A fitted model's guesses for materials that may not exist (not calculations):

With ML-r2SCAN and r2SCAN+rVV10, we obtain for Mo3 O4 Se2 (space group P3m1, trigonal) an optical permittivity ε_opt of 10.
Calculations on amorphous boron-hydrogen (68 at.% B and 32 at.% H, ρ = 2.136 g/cm³) with ML-r2SCAN+rVV10 (remark: a learned potential made the glass) yield a Young's modulus of elasticity of 274 GPa.